Estimated by a model fitted to DFT

Cu(111) on Al-ended AlB2(0001) (aluminium diboride structure) was studied in estimated r²SCAN+rVV10 (remark: this method has passed no lab check, and failed one on pairs that react), where its separation work equals 3.26 J/m². Within estimated r²SCAN+rVV10, IrSi(011) [Pnma]/LiF(100) [Fm3̄m] (remark: this method failed a lab check: work of separation) is found to have an ideal work of separation (W_sep) of 0.55 J/m². TaIr₃(100) [Pm3̄m]/CsPbCl₃(100) [Pm3̄m] was studied in estimated r²SCAN+rVV10 (remark: this method failed a lab check: work of separation), where its ideal work of separation (W_sep) equals 1.66 J/m². K₂PtCl₄(100) [P4/mmm]/CdS(111)A [F4̄3m] was studied in estimated r²SCAN+rVV10, where its ideal work of separation (W_sep) equals 0.3 J/m².